Machine-learning estimates, not calculations

ML-r2SCAN+rVV10 gives a film of tetragonal AlGaAs$_{2}$(100) [zincblende (110)] on silica(100) (P4$_{1}$2$_{1}$2) a W$_{sep}$ of 1.6 J/m2.

ML-r2SCAN+rVV10 predicts that a film of orthorhombic bismuth niobate (010) on tetragonal barium titanate (210) has a W$_{sep}$ of 0.9 J/m2.

ML-r2SCAN+rVV10 predicts that a film of β-Co(110) on rhombohedral RbNdSe$_{2}$(10-11) (remark: this method failed a lab check: work of separation) has a W$_{sep}$ of 1.1 J/m2.

ML-r2SCAN+rVV10 predicts that a film of tetragonal silver gallium sulfide (110) on tetragonal Rb$_{2}$HgO$_{2}$(101) has a W$_{sep}$ of 0.3 J/m2.

ML-r2SCAN+rVV10 gives Pm-3m Ti3AlC(100) on P63/mmc WSe2(0001) (remark: this method failed a lab check: work of separation) a W$_{sep}$ of 0.9 J/m2.

ML-r2SCAN+rVV10 predicts that I4/mmm Y2BiO2(001) on Fd-3m CoAl2O4(110) (remark: this method failed a lab check: work of separation) has a W$_{sep}$ of 2.3 J/m2.

ML-r2SCAN+rVV10 predicts that P4/mbm Nb3B2(111) on I-42d AgAlSe2(110) (remark: this method failed a lab check: work of separation) has a W$_{sep}$ of 2.6 J/m2.

ML-r2SCAN+rVV10 gives a film of orthorhombic barium carbonate (100) on antifluorite beryllium carbide (111) a W$_{sep}$ of 0.8 J/m2.

ML-r2SCAN+rVV10 gives a film of tetragonal tantalum arsenide (103) on rhombohedral NaTmS$_{2}$(0001) (remark: this method failed a lab check: work of separation) a W$_{sep}$ of 0.3 J/m2.

ML-r2SCAN+rVV10 predicts that a film of hexagonal tungsten carbide (10-11) on cubic hafnium oxide (110) (remark: this method failed a lab check: work of separation) has a W$_{sep}$ of 2.1 J/m2.

ML-r2SCAN+rVV10 gives a film of rhombohedral antimony triiodide (10-11) on monoclinic tantalum oxynitride (100) a W$_{sep}$ of 0.6 J/m2.

ML-r2SCAN+rVV10 predicts that a film of hexagonal terbium(0001) on cubic zirconia(111) (remark: this method failed a lab check: work of separation) has a W$_{sep}$ of 1.8 J/m2.

ML-r2SCAN+rVV10 gives a film of bct indium(101) on cubic HfRu(110) a W$_{sep}$ of 2.6 J/m2.

ML-r2SCAN+rVV10 gives a film of B2 HoHg(100) on rhombohedral magnesium cyanamide (11-20) (remark: this method failed a lab check: work of separation) a W$_{sep}$ of 1.4 J/m2.

ML-r2SCAN+rVV10 predicts that cerium(001) deposited on MoSi-terminated A15-structured trimolybdenum silicide (001) (remark: this method has passed no lab check, and failed one on pairs that react) has a W$_{sep}$ of 3.1 J/m2.

ML-r2SCAN+rVV10 gives a film of cubic SrMg(100) on tetragonal calcium hydride chloride (001) (remark: this method failed a lab check: work of separation) a W$_{sep}$ of 0.2 J/m2.

ML-r2SCAN+rVV10 predicts that a film of cubic lanthanum monoselenide (100) on antiferroelectric lead zirconate (001) (remark: this method failed a lab check: work of separation) has a W$_{sep}$ of 2.1 J/m2.

ML-r2SCAN+rVV10 predicts that a film of cubic Laves phase NdMg$_{2}$(111) on orthorhombic osmium diphosphide (001) (remark: this method failed a lab check: work of separation) has a W$_{sep}$ of 3.4 J/m2.

ML-r2SCAN+rVV10 predicts that Cmcm TaB(111) on Fd-3m LiGa(110) has a W$_{sep}$ of 2.5 J/m2.

ML-r2SCAN+rVV10 gives Pm-3m HoMg(100) on P42/n Hf3Ge(100) a W$_{sep}$ of 2.9 J/m2.

ML-r2SCAN+rVV10 predicts that a film of tetragonal NbRu(111) on tetragonal BaNb$_{7}$O$_{9}$(001) has a W$_{sep}$ of 2.4 J/m2.

ML-r2SCAN+rVV10 gives a film of hexagonal Mo$_{2}$GaC(0001) on hexagonal tantalum diboride (0001) a W$_{sep}$ of 6.5 J/m2.

ML-r2SCAN+rVV10 predicts that a film of cubic zirconium dodecaboride (110) on tetragonal trinickel phosphide (100) has a W$_{sep}$ of 3.8 J/m2.

ML-r2SCAN+rVV10 predicts that a film of cubic BaNbO$_{3}$(100) on tetragonal molybdenum disilicide (001) has a W$_{sep}$ of 1.9 J/m2.